Surrogate-model predictions

When the P_Si-Cr_i complex in 4H-SiC is calculated with ML-HSE06, the equilibrium binding energy at the conduction band's bottom is 0.9 eV.

When Mg on Sc's site next to interstitial Cu in cubic Sc2O3 (Ia-3) is calculated with ML-HSE06, the defect-pair binding energy for Mg_Sc(-1) + Cu_i(+2) → Mg_Sc–Cu_i(+1) is 1.02 eV.

When interstitial F next to interstitial vanadium (V, which isn't a vacancy) in monoclinic ZrO2 (P21/c) is calculated with ML-estimated HSE, the pair binding energy ((Fᵢ-vanadiumᵢ)′′ formed from Fᵢ′ + vanadiumᵢ′, > 0 is attractive) is 0.15 eV.

We ran ML-HSE06 on Y at a Hf site paired with a N atom at an interstitial site in monoclinic HfO2 (P21/c) and found that its binding energy (positive if they attract) (Y_Hf(-1) + N_i(+2) → Y_Hf–N_i(+1)) is 0.77 eV.

When a nearest-neighbor pair of substitutional aluminum on the boron sublattice and silver at a boron site in bulk hexagonal BN is calculated with ML-estimated HSE06, the charge-conserving binding energy for Ag_B(-1) + Al_B(0) → Ag_B–Al_B(-1) is 0.6 eV.

We ran ML-estimated HSE06 on interstitial Co and C occupying one Si site on neighbouring sites in Si-I and found that its binding energy (attraction positive) for C_Si(0) + Co_i(+1) → C_Si–Co_i(+1) is -0.11 eV.

We ran ML-estimated HSE06 on the nearest-neighbour pair of N substituting for O and Si substituting for Cu in cuprite Cu2O and found that its complex binding energy, N_O(-1) + Si_Cu(+1) → N_O–Si_Cu(0) is 1.15 eV.

When the 1NN complex of the P_As substitutional defect with substitutional B on the Ga site in ZB GaAs is calculated with ML-estimated HSE06, the E_B (neutral) is -0.12 eV.

When a phosphorus atom occupying a gallium site paired with a Zr_Ga substitution in β-Ga2O3 is calculated with surrogate HSE06, the reaction energy gain for P_Ga(0) + Zr_Ga(+1) → P_Ga–Zr_Ga(+1) is 0.4 eV.

We ran surrogate HSE06 on a nearest-neighbor pair of Li substituting for Zn and substitutional Hf on the Zn sublattice in wurtzite ZnO (P63mc) and found that its binding energy (positive if they attract) (Hf_Zn(+2) + Li_Zn(-1) → Hf_Zn–Li_Zn(+1)) is 1.11 eV.

We ran surrogate HSE06 on Be on Si's site next to interstitial Cl in orthorhombic Si2N2O and found that its binding energy (positive if they attract) (Be_Si(-1) + Cl_i(+1) → Be_Si–Cl_i(0)) is 2.5 eV.

When a complex of C substituting for O and substitutional Li on the Ti sublattice in rutile (TiO2) is calculated with estimated HSE06, the reaction energy gain for C_O(+4) + Li_Ti(-3) → C_O–Li_Ti(+1) is 1.4 eV.

When a nearest-neighbor pair of an extra, interstitial nitrogen atom and calcium replacing a silicon atom in quartz (SiO2) (P3221) is calculated with surrogate HSE06, the binding energy (positive if they attract) (Ca_Si(-1) + N_i(+1) → Ca_Si–N_i(0)) is 3.44 eV.

We ran ML-estimated HSE06 on the S_O-V_O complex in HfZrO4 (Pc) (an ordered alloy) and found that its binding energy (positive if they attract) (S_O(0) + v_O(+2) → S_O–v_O(+2)) is 1.11 eV.

When the S_F-W_Ca complex in fluorite CaF2 is calculated with ML-HSE06, the binding energy of the complex formed via S_F(-1) + W_Ca(+1) → S_F–W_Ca(0) is 1.79 eV.

When the Ge_Ga-Be_i pair in wurtzite GaN is calculated with surrogate HSE06, the binding energy associated with Ge_Ga(+1) + Be_i(+2) → Ge_Ga–Be_i(+3) is -1.04 eV.

When Hf on La's site next to interstitial Co in hexagonal La2O3 is calculated with ML-estimated HSE06, the energy released by the reaction Hf_La(0) + Co_i(-1) → Hf_La–Co_i(-1) is 0.65 eV.

We ran estimated HSE06 on the Mg-on-Si substitution immediately neighbouring interstitial Na in β-Si3N4 and found that its pair binding energy (Mg_Si(-2) + Na_i(+1) → Mg_Si–Na_i(-1)) is 1.58 eV.

When interstitial Li next to interstitial vanadium (V, which isn't a vacancy) in InGaZnO4 (P2/m) (an ordered alloy) is calculated with estimated hybrid DFT (HSE06), the pairing energy for (Li_i-vanadium_i)^3+ formed from Li_i^+ + vanadium_i^2+ (positive = bound) is -0.49 eV.

We ran ML-HSE06 on Ta on Ga's site next to a vacancy of Sb in zinc-blende GaSb (F-43m) and found that its binding energy (positive if they attract) (between neutral defects) is 0.54 eV.

We ran surrogate HSE06 on As on S's site next to interstitial Co in 2H-MoS2 and found that its binding energy (positive if they attract) (Fermi level at the conduction band's bottom) is 0.37 eV.

We ran surrogate HSE06 on Be at a Si site next to Sb replacing a Hf atom in hafnon, HfSiO4 and found that its fixed-charge binding energy for Be_Si(-2) + Sb_Hf(+1) → Be_Si–Sb_Hf(-1) is 1.14 eV.

We ran surrogate HSE06 on a nearest-neighbor pair of Ta replacing a Ge atom and La replacing a Ge atom in quartz-type GeO2 and found that its association energy for La_Ge(0) + Ta_Ge(+1) → La_Ge–Ta_Ge(+1) is 0.56 eV.

When Sb substituting for C directly beside the S_C substitutional defect in diamond is calculated with estimated HSE06, the association energy for S_C(+1) + Sb_C(+1) → S_C–Sb_C(+2) is -1.83 eV.